Estimates for ideal, clean interfaces

Formula, Method, Work of separation per unit area [J m⁻²]
tetragonal MoO2(001) with an orthorhombic FeAl6(111) overlayer, surrogate r2SCAN+rVV10, 2.34